Surrogate-model predictions

the body-centered cubic Li(110)/cubic PbTiO₃(100) interface was studied in estimated r2SCAN+rVV10 (remark: this method failed a lab check: work of separation), where its ideal work of separation (W_sep) equals 1.9 J m-2. Within estimated r2SCAN+rVV10, P63/mmc MnSb(10-10) on Pm-3m CsAu(110) (remark: this method failed a lab check: work of separation) is found to have an ideal work of separation (W_sep) of 0.8 J m-2.